Machine-learning estimates, not calculations

Calculations on the B_C-Feᵢ complex in diamond (carbon) with ML-HSE06 yield a binding energy (positive = bound) for B_C⁻ + Feᵢ⁺ -> (B_C-Feᵢ)⁰ of 1.45 eV. Calculations on Cr migration by the interstitial mechanism in SiO2 [P3221] (α-quartz, charge +3) with ML-r2SCAN yield a migration barrier of 0.57 eV. With ML-HSE06, we obtain for the Lu_Hf-Beᵢ complex in monoclinic hafnium oxide (remark: shallow levels aren't counted) an ε(−/+) − Ev of 4.59 eV. With ML-HSE06, we obtain for cobalt diffusing interstitially in SiC (silicon carbide) [No. 186] (4H, neutral charge state) a migration barrier of 1.5 eV. With ML-predicted HSE06, we obtain for the Na_Si-P_O complex in sinoite (disilicon dinitride oxide) (remark: shallow levels aren't counted) an ε(2+/3+) − Ev of 1.37 eV. Calculations on diffusion of oxygen-site sulfur via oxygen vacancies in Sc₂O₃ (scandium oxide) [No. 206] (bixbyite, 2+ charge state) with surrogate r2SCAN yield a migration barrier of 1.94 eV. Calculations on tin diffusing interstitially in CdTe (cadmium telluride) [No. 216] (zinc-blende, 4+ charge state) with ML-predicted r2SCAN yield a migration barrier of 1.34 eV. With estimated r2SCAN, we obtain for tantalum diffusing interstitially in BAs (boron arsenide) [No. 216] (zinc-blende, 1+ charge state) a migration barrier of 2.73 eV. With ML-predicted HSE06, we obtain for Al on Ga's site next to interstitial Ni in wurtzite GaN [P63mc] (remark: shallow levels aren't counted) an ε(0/+) − Ev of 1.83 eV. Calculations on the Ni_Ga-Liᵢ complex in beta-gallium oxide [No. 12] with estimated HSE06 (remark: shallow levels aren't counted) yield an ε(0/+) − Ev of 1 eV. Calculations on sulfur diffusing interstitially in ZrO₂ (zirconia) [No. 14] (monoclinic, neutral charge state) with ML-HSE06 yield a migration barrier of 1.83 eV. Calculations on the C_S-Zn_S complex in zinc-blende ZnS with ML-predicted HSE06 (remark: shallow levels aren't counted) yield an ε(+/2+) − Ev of 1.05 eV.